Rb2Ag2PaSe4 [C2/m, no. 12] / ML-r2SCAN+rVV10 / mean electron mass: 5.2 electron masses
Nb3Fe8Pd4Au3 [Cm] / ML-r²SCAN / plasma frequency: 2.94 eV
La3TaN2 [P21/m, no. 11], (101) facet / ML-r²SCAN / work function: 2.56 eV
MgB2C2 [I4/mcm, no. 140], manganese dopant on a magnesium site, in the growth that favours it most / ML-r2SCAN with HSE06 band edges (remark: further charges may be stable) / formation energy with Fermi level in mid gap: 0.65 eV
Cs3Ba8I3O26 [R-3, no. 148] / ML-r²SCAN / hole mass: 8.3 m_e
Cu(001) on NaF(110) (rock salt structure) / ML-r2SCAN+rVV10 with HSE06 band edges / electron barrier: 3.41 eV
CaRh2Ga3 [Cmcm, no. 63], (100) facet / ML-r²SCAN / work function: 3.20 eV
CoSbS [P213], at 300 K / ML-r2SCAN+rVV10 / isotopically pure lattice thermal conductivity: 17.9 W/(m K)